At the ML-HSE06 level, C₄H₇AgN₂O₃ [C222₁] shows a predicted min. direct gap of 5.11 eV.
According to ML-r²SCAN+U, BaSrGdNbO₆ [P1̄] has a predicted min. direct gap of 3.65 eV.
According to ML-r²SCAN, BeZn₂Si₃Ag₆S₁₂ [P1̄] has a predicted min. direct gap of 2.32 eV.
At the ML-r²SCAN level, Gd2Si4CN6 [P21/c] shows a predicted min. direct gap of 3.04 eV.
At the ML-HSE06 level, ZnP [R-3m] shows a predicted min. direct gap of 1.47 eV.
At the ML-HSE06 level, CsZn₂NpCl₈ [R3̄] shows a predicted min. direct gap of 3.71 eV.
At the ML-HSE06+D3 level, Ag₂YGaTe₄ [I4̄2m] shows a predicted min. direct gap of 1.56 eV.
At the ML-SCAN level, K₂Cd₂O₃ [P2₁/c] shows a predicted min. direct gap of 0.96 eV.
According to ML-r²SCAN+U+rVV10, Rb₂NaMnCl₆ [P2₁/c] has a predicted min. direct gap of 0.77 eV.
According to ML-rev-vdW-DF2, SrLaCuN₂ [Cmce] has a predicted min. direct gap of 0.46 eV.
At the ML-HSE06 level, MgThF₆ [Cmme] shows a predicted min. direct gap of 9.27 eV.
At the ML-r²SCAN+rVV10 level, C₁₂H₈Br₂MgO₄ [Pnnm] shows a predicted min. direct gap of 2.93 eV.